ML estimates (not simulated directly).

At the ML-r2SCAN on a learned potential's paths level, strontium hopping between interstitial positions in Sr$_3$(BH$_4$)$_3$(BTe$_3$) (space group Cmc2$_1$) (ion charge: 2, path: the easiest) shows a migration barrier of 1.3 eV.
According to ML-r2SCAN+U on a learned potential's paths, oxygen diffusion via vacancies in Nd$_8$NiCr$_7$O$_{24}$ (space group P$\bar{1}$) (ion charge: -2, path: the easiest) has a migration barrier of 0.8 eV.
According to ML-HSE06 on a learned potential's paths, gold diffusion via vacancies in AuGe$_2$O$_3$(BO$_3$) (space group Pnna) (ion charge: 2, path: the easiest) has a migration barrier of 1.2 eV.
According to ML-r2SCAN+rVV10 on a learned potential's paths, Ca migration by the vacancy mechanism in CaIr2O4 (space group C2/m) (charge: 2, path: the easiest) has a migration barrier of 1.0 eV.
At the ML-r2SCAN on a learned potential's paths level, Rh migration by the interstitial mechanism in RhSn (space group P63/mmc) (path: the easiest) shows a migration barrier of 1.4 eV.
According to ML-HSE06 on a learned potential's paths, oxygen diffusion via vacancies in orthorhombic SrHfO$_3$ (space group Pnma) (ion charge: -2, path: the easiest) has a migration barrier of 0.6 eV.
At the ML-r2SCAN on a learned potential's paths level, magnesium hopping between interstitial positions in YMg$_3$Rh$_8$ (space group R3m) (path: the easiest) shows a migration barrier of 0.7 eV.
According to ML-HSE06 on a learned potential's paths, sulfur diffusion via vacancies in Y$_2$S$_3$ (space group Pnma) (ion charge: -2, path: the easiest) has a migration barrier of 0.9 eV.
According to ML-r2SCAN+rVV10 on a learned potential's paths, calcium hopping between interstitial positions in Ca$_5$Ge$_2$As$_6$ (space group R$\bar{3}$c) (ion charge: 2, path: the easiest) has a migration barrier of 0.6 eV.
According to ML-r2SCAN on a learned potential's paths, titanium diffusion via vacancies in SrTi$_2$O$_5$ (space group Pmmn) (ion charge: 3, path: the easiest) has a migration barrier of 1.9 eV.
At the ML-r2SCAN on a learned potential's paths level, cobalt diffusion via vacancies in ZrCo (space group Pm$\bar{3}$m) (path: the easiest) shows a migration barrier of 1.7 eV.
According to ML-r2SCAN on a learned potential's paths, Sr migration by the interstitial mechanism in SrLa2B10O19 (space group C2) (charge: 2, path: the easiest) has a migration barrier of 2.3 eV.